amorphous barium silicon boron oxynitride (Ba<sub>0.42</sub>Si<sub>0.34</sub>B<sub>0.24</sub>O<sub>0.745</sub>N<sub>0.476</sub>) by ML-r²SCAN+rVV10 (remark: a learned potential made the glass) -> E<sub>form</sub> -2.31 eV per atom
GaSb<sub>0.625</sub>As<sub>0.375</sub>/AlAs interface, pseudomorphic on In<sub>0.4375</sub>Al<sub>0.5625</sub>P(001) by ML-HSE06 + SOC (remark: this method failed a lab check) -> conduction-band offset (AlAs minus GaAs<sub>0.375</sub>Sb<sub>0.625</sub>) -0.13 eV
Zr3Cd on amorphous Al2O3 by ML-r2SCAN meta-GGA (remark: a learned potential made the glass) -> work of separation with slabs frozen at the interface geometry 2.04 J m⁻²
Al<sub>72</sub>N<sub>24</sub>O<sub>71</sub>S (space group Cm) by ML-r2SCAN meta-GGA -> estimated band gap E<sub>g</sub> 4.16 eV
Eu2O3 (space group Ia-3), (111) surface by ML-r2SCAN meta-GGA -> valence band maximum below the vacuum level 4.59 eV
La5Ni (space group Cmmm) by ML-r2SCAN meta-GGA -> shear modulus G 14.3 GPa
amorphous Te<sub>0.48</sub>As<sub>0.44</sub>Al<sub>0.08</sub> by an ML model of a learned potential -> mass density ρ<sub>m</sub> 5.15 g/cm³
monolayer BiOCl on PtTe by ML-r²SCAN+rVV10 -> unrelaxed interfacial cleavage energy 0.23 J m⁻²